Estimates, from a fitted model

For each compound: ML-estimated Debye temperature θ_D [kelvin]; ML-estimated formation enthalpy [eV/atom]; ML-estimated shear modulus μ [GPa]; ML-estimated modulus of compression [GPa]; ML-estimated temperature of fusion [K]
ordered LiSi0.5Sn1.5 250 -0.22 20 42.5 709
K0.85Cs0.15Y2CuS4 300 -1.9 31 59 1556
La2Ag6As5 220 -0.49 32 72 1302
NbTc2 320 -0.13 73 277 2185
I4/mmm CeCo2SiSb 330 -0.71 63 108 1612
TiPd2Al 260 -0.70 37 155 1727
Ni2Pt3B 280 -0.18 78 249 1468
Cd0.3Ba0.7Se 190 -1.8 20 41.1 1520